Surrogate-model predictions

h-boron nitride, (Si_B + F_N) complex
functional: surrogate HSE
remark: shallow levels aren't counted
(+/3+) CTL above the VBM: 0.61 eV

alpha-tin monoxide (space group P4/nmm), (N_O + Mg_Sn) complex
functional: ML-estimated HSE
E_bind for neutral defects (positive = bound): 0.11 eV

silicon-I, (F_Si + C_Si) complex
functional: ML-estimated HSE
E_bind for (C_Si-F_Si)•• from C_Si× + F_Si•• (positive = bound): 0.98 eV

beta-silicon nitride (space group P6₃/m), (S_N + C_Si) complex
functional: ML-HSE
E_bind for (C_Si-S_N)× from C_Si′ + S_N• (positive = bound): 3.02 eV

theta-alumina, (P_O + Fe_Al) complex
functional: ML-HSE
remark: shallow levels aren't counted
(2-/-) CTL above the VBM: 4.95 eV

rhombohedral lanthanum aluminate, nitrogen diffusing interstitially, triply negative
functional: surrogate r²SCAN
migration barrier: 1.7 eV

diamond-cubic carbon, migration of the As_C–V_C pair, doubly positive
functional: surrogate r²SCAN
migration barrier: 8.84 eV

zinc blende ZnTe, sulfur diffusing interstitially, doubly negative
functional: ML-predicted r²SCAN
migration barrier: 1.22 eV

orthorhombic HfO₂ (hafnium oxide) (space group Pca2₁), (V_O + Ag_Hf) complex
functional: estimated HSE
E_bind for (Ag_Hf-V_O)• from Ag_Hf′ + V_O•• (positive = bound): 1.6 eV

monoclinic HfZrO₄ (HZO) (space group Pc), (Ti_Hf + Be_Hf) complex, an ordered alloy
functional: ML-HSE
E_bind for (Be_Hf-Ti_Hf)′′′′ from Be_Hf′′ + Ti_Hf′′ (positive = bound): -0.35 eV

rock salt titanium nitride, migration of the Ni_N–V_N pair
functional: ML-predicted r²SCAN
migration barrier: 3.34 eV

α-quartz germanium dioxide, (P_Ge + I_O) complex
functional: surrogate HSE
E_bind for neutral defects (positive = bound): 2.06 eV

zinc blende gallium phosphide, antimony diffusing interstitially, triply positive
functional: ML-estimated r²SCAN
migration barrier: 1.57 eV

zinc blende indium phosphide, (Re_In + Be_In) complex
functional: estimated HSE
E_bind for (Be_In-Re_In)× from Be_In′ + Re_In• (positive = bound): 0.29 eV

monoclinic InGaZnO₄ (IGZO) (space group P2/m), (Ti_Zn + Ca_Ga) complex, an ordered alloy
functional: surrogate HSE
E_bind for neutral defects (positive = bound): 3.27 eV

4H-SiC (space group P63mc), In on C's site next to P on Si's site
functional: ML-estimated HSE
remark: shallow levels aren't counted
(+/2+) CTL above the VBM: 0.42 eV